Estimated by a model fitted to DFT

Calculations on interstitially diffusing Hf [+4] in Sc2O3 (bixbyite) with ML-estimated r2SCAN yield a long-range migration barrier of 2.26 eV.